Estimated by a model fitted to DFT

According to ML-predicted r2SCAN+rVV10, Na₄OI₂ (001) [I4/mmm] covered by Mg₂Si (110) [Fm3̄m] has an ideal work of separation (W_sep) of 0.19 J m-2.

According to ML-predicted r2SCAN+rVV10, AgAlS₂ (101) [I4̄2d] covered by SrSnO₃ (010) [Pnma] has an ideal work of separation (W_sep) of 1.51 J m-2.

According to ML-predicted r2SCAN+rVV10, MoO₃ (100) [Pnma] covered by ScAs (100) [Fm3̄m] (remark: this method failed a lab check: work of separation) has an ideal work of separation (W_sep) of 1.33 J m-2.

At the ML-predicted r2SCAN+rVV10 level, I41/amd MoB(001) on I-4m2 KGa3(112) (remark: this method failed a lab check: work of separation) shows an ideal work of separation (W_sep) of 2.17 J m-2.

According to ML-predicted r2SCAN+rVV10, Pm-3m AuZn(110) on P-3m1 SiTe2(0001) has an ideal work of separation (W_sep) of 0.89 J m-2.

At the ML-predicted r2SCAN+rVV10 level, LiCoO₂ (101̄4) [R3̄m] covered by Pd (111) [Fm3̄m] (remark: this method failed a lab check: work of separation) shows an ideal work of separation (W_sep) of 1.72 J m-2.

At the ML-predicted r2SCAN+rVV10 level, P4/nmm BaHfN2(001) on I-42d CuAlTe2(110) shows an ideal work of separation (W_sep) of 0.62 J m-2.

According to ML-predicted r2SCAN+rVV10, the CaSnO₃ (001)/La (001) interface (remark: this method failed a lab check: a work of adhesion's change between two substrates) has a separation work of 3.19 J m-2.

According to ML-predicted r2SCAN+rVV10, Cu₂GeTe₃ (121) [Imm2] covered by TaO₂ (100) [P4₂/mnm] has an ideal work of separation (W_sep) of 0.95 J m-2.

At the ML-predicted r2SCAN+rVV10 level, LiBr (100) [Fm3̄m] covered by Co (100) [Fm3̄m] (remark: this method failed a lab check: work of separation) shows an ideal work of separation (W_sep) of 0.44 J m-2.

At the ML-predicted r2SCAN+rVV10 level, PtAs₂ (110) [Pa3̄] covered by ZnGa₂O₄ (110) [Fd3̄m] shows an ideal work of separation (W_sep) of 1.44 J m-2.

According to ML-predicted r2SCAN+rVV10, HfGeO₄ (001) [I4₁/a] covered by NdTe (100) [Fm3̄m] (remark: this method failed a lab check: work of separation) has an ideal work of separation (W_sep) of 1.17 J m-2.

At the ML-predicted r2SCAN+rVV10 level, Cmcm Pd3Te2(110) on Fm-3m Ag(111) shows an ideal work of separation (W_sep) of 1.81 J m-2.

At the ML-predicted r2SCAN+rVV10 level, Pm-3m TmAu(100) on Pm-3m LaMg(110) shows an ideal work of separation (W_sep) of 2.34 J m-2.

According to ML-predicted r2SCAN+rVV10, NbO (100) [Pm3̄m] covered by AuSn₄ (110) [Ccce] has an ideal work of separation (W_sep) of 2.43 J m-2.

According to ML-predicted r2SCAN+rVV10, Pnma Sr3GeO(010) on I4/mmm Ba4Sb2O(001) has an ideal work of separation (W_sep) of 0.87 J m-2.

According to ML-predicted r2SCAN+rVV10, TaB₂ (101̄1) [P6/mmm] covered by Cu (100) [Fm3̄m] has an ideal work of separation (W_sep) of 2.89 J m-2.

According to ML-predicted r2SCAN+rVV10, LuPd (100) [Pm3̄m] covered by TiSi₂ (111) [Fddd] has an ideal work of separation (W_sep) of 2.99 J m-2.

At the ML-predicted r2SCAN+rVV10 level, PtSi (011) [Pnma] covered by NiSb (0001) [P6₃/mmc] shows an ideal work of separation (W_sep) of 3.1 J m-2.

According to ML-predicted r2SCAN+rVV10, Pm-3m TiRe(110) on Fddd InOF(101) (remark: this method failed a lab check: work of separation) has an ideal work of separation (W_sep) of 2.74 J m-2.

At the ML-predicted r2SCAN+rVV10 level, MoP (0001) [P6̄m2] covered by HfB₂ (101̄1) [P6/mmm] shows an ideal work of separation (W_sep) of 4.78 J m-2.

According to ML-predicted r2SCAN+rVV10, Pt₂Si (100) [I4/mmm] covered by TiAlN₂ (110) [P4/mmm] [rock salt (100)] has an ideal work of separation (W_sep) of 2.04 J m-2.

At the ML-predicted r2SCAN+rVV10 level, F-43m AlP(110) on Cmc21 Ge2ON2(110) shows an ideal work of separation (W_sep) of 1.72 J m-2.

At the ML-predicted r2SCAN+rVV10 level, LaSeF (101̄2) [P6₃/mmc] covered by Nb₂GaC (0001) [P6₃/mmc] (remark: this method failed a lab check: work of separation) shows an ideal work of separation (W_sep) of 2 J m-2.